hexagonal intermetallic Rh$_2$MoGa [P$\bar{6}$m2, no. 187] was studied in ML-r2SCAN, where its modulus of rigidity (G) equals 95 GPa.